Neural-network predictions for possibly hypothetical materials (not first-principles results)

ML-HSEsol gives Zn4Se3S [Pmn21] (remark: without LO-TO splitting) an ω_max(Γ) of 308 cm^-1.
ML-DFT-r2SCAN gives Rb2BaZn2O4 [C2/m] (remark: without LO-TO splitting) an ω_max(Γ) of 596 cm^-1.
ML-r²SCAN+U+rVV10 predicts that Dy3O7W [Cmcm] (remark: without LO-TO splitting) has an ω_max(Γ) of 842 cm^-1.
ML-r²SCAN+rVV10 gives Rb2TeCl4 [P4/mmm] (remark: without LO-TO splitting) an ω_max(Γ) of 264 cm^-1.
ML-r²SCAN+rVV10 predicts that Ag7CaScSe6 [P2_1/m] (remark: without LO-TO splitting) has an ω_max(Γ) of 248 cm^-1.
ML-r²SCAN+rVV10 gives Cs3InSe3 [P2_1/m] (remark: without LO-TO splitting) an ω_max(Γ) of 228 cm^-1.
ML-DFT-r2SCAN predicts that zinc silicon phosphide [P-4m2] (remark: without LO-TO splitting) has an ω_max(Γ) of 494 cm^-1.
ML-r²SCANh gives BaTa2O6 [Pnma] (remark: without LO-TO splitting) an ω_max(Γ) of 922 cm^-1.
ML-DFT-r2SCAN predicts that BaPb2F6 [C2/c] (remark: without LO-TO splitting) has an ω_max(Γ) of 359 cm^-1.
ML-r²SCAN+rVV10 predicts that As2La8O3Se6 [P-1] (remark: without LO-TO splitting) has an ω_max(Γ) of 397 cm^-1.
ML-DFT-r2SCAN gives O8SnTi3 [P1] (remark: without LO-TO splitting) an ω_max(Γ) of 810 cm^-1.
ML-DFT-r2SCAN predicts that AgCsF3 [I4/mcm] (remark: without LO-TO splitting) has an ω_max(Γ) of 419 cm^-1.